cubic NiAl(110) with a hexagonal NbSe2(0001) overlayer; ML-r2SCAN+rVV10; smallest cross-interface atomic separation: 2.35 angstrom
cubic ZrO2(111) with a tetragonal CuInSe2(110) overlayer, fit 3; ML-r2SCAN+rVV10; smallest cross-interface atomic separation: 2.10 angstrom
cubic Mg2Sn(110) with a 1:2 ordered perovskite Ba3MgNb2O9(11-20) overlayer; ML-r2SCAN+rVV10; smallest cross-interface atomic separation: 1.97 angstrom
rhombohedral ScCl3(0001) with a cubic YZn(110) overlayer; ML-r2SCAN+rVV10; smallest cross-interface atomic separation: 2.78 angstrom
C11b TaNi2(001) with a cubic Si(100) overlayer; ML-r2SCAN+rVV10; smallest cross-interface atomic separation: 2.15 angstrom
monoclinic Nb6C5(021) with a monoclinic ZrO2(110) overlayer; ML-r2SCAN+rVV10; smallest cross-interface atomic separation: 2.04 angstrom
cubic GaSb(110) with a trigonal SnSe2(0001) overlayer; ML-r2SCAN+rVV10; smallest cross-interface atomic separation: 3.18 angstrom
R-3c InF3(0001) on P3121 Se(10-10); ML-r2SCAN+rVV10; smallest cross-interface atomic separation: 2.64 angstrom
cubic GeTe(100) with a hexagonal NiSb(0001) overlayer; ML-r2SCAN+rVV10; smallest cross-interface atomic separation: 2.34 angstrom
BaMnO3(110) [P4mm] with a rhombohedral LaAlO3(01-12) overlayer; ML-r2SCAN+rVV10; smallest cross-interface atomic separation: 2.02 angstrom
monoclinic Ni3Sn4(001) with a cubic Co2MnSi(111) overlayer, fit 2; ML-r2SCAN+rVV10; smallest cross-interface atomic separation: 2.36 angstrom
Fm-3m Co2FeAl(100) on Fd-3m Si(100), fit 3; ML-r2SCAN+rVV10; smallest cross-interface atomic separation: 2.20 angstrom
C2/m NbTe2(20-1) on Fm-3m Rb2SnCl6(111); ML-r2SCAN+rVV10; smallest cross-interface atomic separation: 3.70 angstrom
cubic ScPdSb(100) with an orthorhombic PtO2(110) overlayer; ML-r2SCAN+rVV10; smallest cross-interface atomic separation: 1.98 angstrom
cubic ZrO2(111) with a hexagonal NbSe2(0001) overlayer; ML-r2SCAN+rVV10; smallest cross-interface atomic separation: 3.13 angstrom
α-Al(111) with a rhombohedral perovskite LaCuO3(01-12) overlayer; ML-r2SCAN+rVV10; smallest cross-interface atomic separation: 1.79 angstrom
cubic NbN(100) with a MoSi2-type OsAl2(001) overlayer; ML-r2SCAN+rVV10; smallest cross-interface atomic separation: 1.94 angstrom
monoclinic Ba2TiO4(10-1) with an orthorhombic Nb2B3(010) overlayer; ML-r2SCAN+rVV10; smallest cross-interface atomic separation: 1.99 angstrom
tetragonal PbF4(001) with a cubic RbCl(100) overlayer; ML-r2SCAN+rVV10; smallest cross-interface atomic separation: 2.78 angstrom
cubic CaSe(100) with a body-centered cubic Nb(110) overlayer; ML-r2SCAN+rVV10; smallest cross-interface atomic separation: 2.77 angstrom
cubic CaTe(100) with a tetragonal YPO4(100) overlayer; ML-r2SCAN+rVV10; smallest cross-interface atomic separation: 2.33 angstrom
orthorhombic KO(111) with a B1 MgO(100) overlayer; ML-r2SCAN+rVV10; smallest cross-interface atomic separation: 2.69 angstrom
cubic CsBr(110) with an orthorhombic La3TaO7(110) overlayer; ML-r2SCAN+rVV10; smallest cross-interface atomic separation: 2.83 angstrom
MoSi2-type OsAl2(001) with a cubic HoTl(110) overlayer; ML-r2SCAN+rVV10; smallest cross-interface atomic separation: 2.80 angstrom